Estimated by a model fitted to DFT

When tetragonal TiAlN₂(001) [rock salt (100)] with a trigonal TiSe₂(0001) overlayer is calculated with ML-predicted r2SCAN+rVV10, the work of interfacial separation is 1.6 J/m².
We ran ML-predicted r2SCAN+rVV10 on cubic Ir₂P(100) with a tetragonal TiH₂(101) overlayer and found that its work of interfacial separation is 4.5 J/m².
When trigonal SrMg₂N₂(0001) with a hexagonal NbAu₂(101̄0) overlayer is calculated with ML-predicted r2SCAN+rVV10 (remark: this method failed a lab check: work of separation), the work of interfacial separation is 2.7 J/m².
When the Ag(001)/BeO(112̄0) interface is calculated with ML-predicted r2SCAN+rVV10 (remark: this method failed a lab check: a work of adhesion's change between two substrates), the work of separation (WoS) is 0.5 J/m².
We ran ML-predicted r2SCAN+rVV10 on orthorhombic GeS(001) with a cubic MgS(100) overlayer and found that its work of interfacial separation is 0.3 J/m².
When orthorhombic Au₂O₃(110) with a cubic Si(110) overlayer is calculated with ML-predicted r2SCAN+rVV10, the work of interfacial separation is 4.9 J/m².
We ran ML-predicted r2SCAN+rVV10 on cubic GaN(110) with a cubic NaI(110) overlayer and found that its work of interfacial separation is 0.7 J/m².
When hexagonal ScTe(101̄3) with a cubic Li(110) overlayer is calculated with ML-predicted r2SCAN+rVV10, the work of interfacial separation is 1.1 J/m².
We ran ML-predicted r2SCAN+rVV10 on the Ce(111)/NbB(111) interface (remark: this method has passed no lab check, and failed one on pairs that react) and found that its work of separation (WoS) is 3.4 J/m².
We ran ML-predicted r2SCAN+rVV10 on cubic Co₂MnSi(111) with a monoclinic Ni₃Sn₄(201̄) overlayer and found that its work of interfacial separation is 3.5 J/m².
When the Ca(001)/N-terminated tungsten carbide-structured TaN(101̄2) interface is calculated with ML-predicted r2SCAN+rVV10 (remark: this method has passed no lab check, and failed one on pairs that react), the work of separation (WoS) is 2.8 J/m².
When P63/mmc Zr(0001) on Fm-3m Fe3Si(100) is calculated with ML-predicted r2SCAN+rVV10, the work of interfacial separation is 4.1 J/m².